{"formula": "La2RhAuC", "sg": "P4/mmm", "xc": "ML-r2SCAN", "bulk modulus [GPa]": 102}
{"formula": "Zn0.875Cd0.125Te/ZnTe on CdS0.75Te0.25(001)", "xc": "ML-HSE06+SOC", "remark": "this method failed a lab check", "valence-band edge of Zn0.875Cd0.125Te above that of ZnTe [eV]": 0.05}
{"formula": "Na3Hf18Si30Sb3Te7", "sg": "P-4m2, no. 115", "xc": "ML-r2SCAN", "bulk modulus [GPa]": 82}
{"formula": "a-SiO2/a-HfO2 heterostructure with a ternary oxide interlayer of 75 cation% Li and 25 cation% Ba", "xc": "ML-r2SCAN", "remark": "a learned potential made the glass; this method failed a lab check; the HfO2 is largely crystalline", "threshold-voltage change (ΔVTH) [V]": -1.066}
{"formula": "InSnTe3", "sg": "R-3, no. 148", "case": "antimony-on-tin substitution, in the growth that favours it most", "xc": "ML-r2SCAN+rVV10 with HSE06 band edges", "remark": "further charges may be stable", "formation energy (EF = Eg/2) [eV]": 0.34}
{"formula": "largely disordered Sn3Co on amorphous ZrO2 with 2 O/nm² between them", "xc": "ML-r2SCAN", "remark": "a learned potential made the glass; this method failed a lab check", "effective workfunction Φ_eff [eV]": 4.43}
{"formula": "Ba2AlNbO6", "sg": "R-3m, no. 166", "xc": "ML-r2SCANh", "remark": "without LO-TO splitting", "ω_max(Γ) [cm⁻¹]": 824}
{"formula": "ZnSnO3", "sg": "Pnma, no. 62", "case": "missing zinc atom", "xc": "ML-r2SCAN with HSE06 band edges", "remark": "further charges may be stable", "(0/1-) charge transition level above the VBM [eV]": 1.13}